1. CsAg3Pb2O6 (C2/m, No. 12): ML-hybrid DFT (HSE06) predicted band gap 1.15 eV
2. LiSrLa2N3 (P63/mmc, No. 194): ML-DD-RSH-CAM with spin-orbit coupling predicted band gap 1.65 eV
3. RbCsSrSe2 (Cm, No. 8): ML-hybrid DFT (HSE06) predicted band gap 2.96 eV
4. NaInMo2O8 (P-1, No. 2): ML-hybrid DFT (HSE06) predicted band gap 4.87 eV
5. Ti5V13Sn4Sb2 (Pmmn, No. 59): ML-hybrid DFT (HSE06) predicted band gap 0.00 eV
6. Na5Ag(C2O4)3 (P1, No. 1): ML-hybrid DFT (HSE06) predicted band gap 4.42 eV
7. Cu5InSi2Se8 (P-1, No. 2): ML-GW (G₀W₀@r2SCAN) predicted band gap 0.80 eV
8. Cd2SiTe4 (I-42m, No. 121): ML-hybrid DFT (HSE06) predicted band gap 2.18 eV